Estimated by a model fitted to DFT

| compound | functional | remark | interfacial work of separation [J/m²] |
|---|---|---|---|
| monoclinic BiSe$_{2}$(100) with a B2 TbMg(110) overlayer | estimated r²SCAN+rVV10 | this method failed a lab check: work of separation | 2.43 |